{"formula": "Re2AlSi3", "sg": "P4mm", "xc": "ML-r²SCAN", "G [GPa]": 166}
{"formula": "In0.125Al0.125Ga0.75Sb/InxGa1−xSb (x = 0.8125) heterostructure (substrate: GaSb(001))", "xc": "ML-HSE06+SOC", "remark": "this method failed a lab check", "hole barrier from the first layer into the second layer [eV]": -0.26}
{"formula": "CsCr3Te3", "sg": "P63/m", "case": "neutral Cr vacancy (V_Cr), Cr-rich chemical potentials", "xc": "ML-r2SCAN+rVV10", "defect formation enthalpy ΔHf [eV]": 0.79}
{"formula": "BaPt2Ge", "sg": "Pnma", "case": "neutral Ba vacancy (V_Ba), Ba-rich chemical potentials", "xc": "ML-r²SCAN", "defect formation enthalpy ΔHf [eV]": 3.36}